These calculated values have been blurred a little, so none is exact.

For the In0.4375Al0.1875Ga0.375As/In0.25Al0.75As interface on a (001) GaP0.375Sb0.625 substrate, the valence-band offset (In0.4375Al0.1875Ga0.375As minus In0.25Al0.75As) at the approximate HSE06+SOC level of theory is about 0.25 eV.
System: ZnS0.8125Te0.1875/Hg0.1875Zn0.6875Cd0.125S on GaAs(001); functional: approximate HSE06+SOC; valence-band offset (ZnS0.8125Te0.1875 minus Hg0.1875Zn0.6875Cd0.125S): about 0.51 eV.
In the approximate HSE06+SOC description of the In0.75Ga0.25P/Al0.4375Ga0.5625As0.8125P0.1875 interface on a (001) GaAs substrate, the valence-band offset (In0.75Ga0.25P minus Al0.4375Ga0.5625As0.8125P0.1875) is about 0.0 eV.
For the GaAs/In0.75Al0.25P interface on a (001) GaAs substrate, the valence-band offset (GaAs minus In0.75Al0.25P) at the approximate HSE06+SOC level of theory is about 0.38 eV.
Approximate HSE06+SOC puts the valence-band offset (Al0.75Ga0.25P minus GaP) for the Al0.75Ga0.25P/GaP interface on a (001) GaP substrate at -0.33 eV.
Approximate HSE06+SOC puts the valence-band offset (In0.3125Al0.0625Ga0.625As0.625P0.375 minus GaAs0.1875P0.625Sb0.1875) for In0.3125Al0.0625Ga0.625As0.625P0.375/GaAs0.1875P0.625Sb0.1875 on GaAs(001) at -0.26 eV.
The approximate HSE06+SOC result for the valence-band offset (Ge minus Si0.71875Ge0.28125) of Ge/Si0.71875Ge0.28125 on Ge(001) is about 0.41 eV.
The valence-band offset (In0.75Al0.25P minus GaAs) that approximate HSE06+SOC assigns to the In0.75Al0.25P/GaAs interface on a (001) GaAs substrate is about -0.46 eV.
Turning to the Zn0.9375Cd0.0625S0.375Se0.625/GaAs interface on a (110) GaAs substrate, the approximate HSE06+SOC valence-band offset (Zn0.9375Cd0.0625S0.375Se0.625 minus GaAs) amounts to about -1.12 eV.
